Estimates for ideal, clean interfaces

{"formula": "orthorhombic SrZrO₃ (010) with a trigonal SrMg₂Sb₂ (0001) overlayer", "xc": "ML-r²SCAN+rVV10", "interface separation energy [J m-2]": 1.3}
{"formula": "Fm-3m InTe(110) on Pm-3m TmAu(111)", "xc": "ML-r²SCAN+rVV10", "interface separation energy [J m-2]": 1.97}
{"formula": "β′-NbRu (111) with an orthorhombic Pd₃S (111) overlayer", "xc": "ML-r²SCAN+rVV10", "interface separation energy [J m-2]": 4.3}
{"formula": "hexagonal CaAgAs (0001) with a tetragonal TiAl₃ (101) overlayer", "xc": "ML-r²SCAN+rVV10", "remark": "this method failed a lab check: work of separation", "interface separation energy [J m-2]": 1.39}
{"formula": "La (001) bonded to B-terminated Mo₂B (001) (CuAl2 structure)", "xc": "ML-r²SCAN+rVV10", "remark": "this method has passed no lab check, and failed one on pairs that react", "work of interfacial separation per unit area [J m-2]": 2.94}
{"formula": "hexagonal WSe₂ (0001) with a rhombohedral GaF₃ (011̄2) overlayer", "xc": "ML-r²SCAN+rVV10", "interface separation energy [J m-2]": 0.24}
{"formula": "tetragonal NbAs (001) with an α-Pt₂Si (101) overlayer", "xc": "ML-r²SCAN+rVV10", "interface separation energy [J m-2]": 3.99}
{"formula": "AlB2-type YSi₂ (101̄0) with a hexagonal Zr₅Si₃ (101̄0) overlayer", "xc": "ML-r²SCAN+rVV10", "interface separation energy [J m-2]": 3.32}
{"formula": "bcc Nb (111) with a monoclinic MoO₂ (010) overlayer", "xc": "ML-r²SCAN+rVV10", "interface separation energy [J m-2]": 3.41}
{"formula": "cubic InAs (111)A with a fluorite-type PtIn₂ (111) overlayer", "xc": "ML-r²SCAN+rVV10", "remark": "this method failed a lab check: work of separation", "interface separation energy [J m-2]": 1.13}
{"formula": "fcc Pd (100) with a hexagonal Nb₂AlC (101̄0) overlayer", "xc": "ML-r²SCAN+rVV10", "interface separation energy [J m-2]": 3.55}
{"formula": "Fd-3m LaRu2(110) on Pnma CaZrO3(100)", "xc": "ML-r²SCAN+rVV10", "remark": "this method failed a lab check: work of separation", "interface separation energy [J m-2]": 1.96}
{"formula": "Fm-3m AgCl(100) on R-3m NaLuS2(10-14)", "xc": "ML-r²SCAN+rVV10", "interface separation energy [J m-2]": 1.05}
{"formula": "α-Ga (001) with a δ-NbN (100) overlayer", "xc": "ML-r²SCAN+rVV10", "interface separation energy [J m-2]": 1.47}
{"formula": "L12 ScRh₃ (111) with a cubic HfRu (111) overlayer", "xc": "ML-r²SCAN+rVV10", "interface separation energy [J m-2]": 4.09}
{"formula": "hexagonal NbSe₂ (0001) with a tetragonal TaO₂ (110) overlayer", "xc": "ML-r²SCAN+rVV10", "interface separation energy [J m-2]": 0.45}
{"formula": "tetragonal Pt₃Ge (101) with a hexagonal Sr (0001) overlayer", "xc": "ML-r²SCAN+rVV10", "interface separation energy [J m-2]": 2.73}
{"formula": "fluorite CaF₂ (110) with a trigonal Ge₂Sb₂Te₅ (0001) overlayer", "xc": "ML-r²SCAN+rVV10", "interface separation energy [J m-2]": 0.27}
{"formula": "cubic ZrO₂ (111) with a cubic LaPt₂ (111) overlayer", "xc": "ML-r²SCAN+rVV10", "remark": "this method failed a lab check: work of separation", "interface separation energy [J m-2]": 1.67}
{"formula": "cubic BaNbO₃ (100) with an orthorhombic BiTi₈O₇ (010) overlayer", "xc": "ML-r²SCAN+rVV10", "interface separation energy [J m-2]": 1.41}
{"formula": "trigonal AlPO₄ (101̄0) with a tetragonal TaO₂ (100) overlayer", "xc": "ML-r²SCAN+rVV10", "remark": "this method failed a lab check: work of separation", "interface separation energy [J m-2]": 1.39}
{"formula": "cubic HfC (100) with a TiSi₂ (010) (Cmcm) overlayer", "xc": "ML-r²SCAN+rVV10", "interface separation energy [J m-2]": 2.63}
{"formula": "tetragonal CuGaSe₂ (110) with a fcc Co (110) overlayer", "xc": "ML-r²SCAN+rVV10", "remark": "this method failed a lab check: work of separation", "interface separation energy [J m-2]": 1.92}
{"formula": "hexagonal LaCu₂ (101̄0) with a cubic TaC (100) overlayer", "xc": "ML-r²SCAN+rVV10", "interface separation energy [J m-2]": 2.27}